Values estimated by a neural network for materials that may not exist.

[ML-r2SCAN+rVV10] GaSiAsSe (P3m1): m_e* (∥ ab) = 0.36 mₑ
[ML-r2SCAN+U] LaAgMo₂O₈ (P3̄m1): m_e* (∥ ab) = 2.09 mₑ
[ML-DFT (r2SCAN)] Hf₃GeO₈ (I4̄2m): m_e* (∥ ab) = 1.61 mₑ
[ML-r2SCAN+U] MnPbTiO6 (P-31c): m_e* (∥ ab) = 0.68 mₑ
[ML-DFT (r2SCAN)] Lu₂YO₃(OH)Se (R3̄m): m_e* (∥ ab) = 0.68 mₑ
[ML-r2SCAN+rVV10] KNa2YBr6 (R3): m_e* (∥ ab) = 9.9 mₑ
[ML-r2SCAN+U] Rb2VOF5 (I4mm): m_e* (∥ ab) = 26.6 mₑ
[ML-DFT (r2SCAN)] MgHgBi₂Pt₄O₁₃ (P6₃/m): m_e* (∥ ab) = 1.64 mₑ